Approximate values: calculated results with some random noise added.

Based on approximate r2SCAN, the transition level above valence band (0/-1) for a pair made of a vacant Ge site and H in an interstitial position in zinc blende Si0.5Ge0.5 (ordered alloy phase) (remark: v_Ge–H_i(0) can rearrange into a lower defect; v_Ge–H_i(-1) can rearrange into a lower defect) is estimated at 0.39 eV.
Applied to a RuO2(110) contact to ML ZrS3, approximate r2SCAN+rVV10 gives the unrelaxed work of separation as 0.14 J/m².
Estimated binding energy (positive if they attract) (Si_Hf(-1) + Zr_Hf(0) → Si_Hf–Zr_Hf(-1)) for a pair made of Hf-site Si and Hf-site Zr in baddeleyite-type hafnia (approximate r2SCAN): -0.1 eV.
Density functional theory with approximate HSE06 puts the metastable transition level below conduction band (-4/-5) for a pair made of O-site F and Hf-site Si in hafnia (Pca2_1) (remark: some electrons of F_O–Si_Hf(-5) may be the host's own; F_O–Si_Hf(-5) may not be converged; the host may rearrange around F_O–Si_Hf(-5)) at about -0.05 eV.
The approximate r2SCAN with HSE06 band edges value of the electron barrier for the TaS2/6H-SiC(000-1) metal-semiconductor junction (remark: this method failed its lab check) is 0.86 eV.
What does approximate HSE06 give for the transition level above valence band (+1/0) of Zr-site Nb in monoclinic zirconium dioxide (P2_1/c)? about 3.99 eV.
The approximate r2SCAN free energy of segregation to grain boundaries for Ta with Bi in solid solution (700 K) is -0.5 eV.
Within approximate r2SCAN, the segregation energy at the deepest site for W with Ir in solid solution (600 K) comes to -2.1 eV.
The shift of the electron barrier for Sb for Si in plane 2 (site 1, with 3 Ge and 1 Si as neighbours) at a contact of amorphous Ti0.50(Si,Ge)0.50 on Si0.5Ge0.5, wide sample 1, according to approximate r2SCAN (VASP, relaxed), is -0.17 eV.
The short answer is that the approximate r2SCAN upper bound on the migration barrier (in all three dimensions) for interstitial Au (Au_i) diffusion in rutile germania (P4_2/mnm, 3+ charge state) is about 1.5 eV.
Within approximate HSE06 + spin-orbit coupling, the hole barrier from the first layer into the second for the interface of In0.8125Al0.0625Ga0.125Sb with InSb on InSb(001) comes to -0.02 eV.
